Properties predicted by machine learning for possibly hypothetical materials (not simulated directly):

ML-r2SCAN with spin–orbit coupling run on Au1 Cu1 S1 Se3 (P2_1/m) finished: conduction spin splitting coefficient α = 0.000 eV Å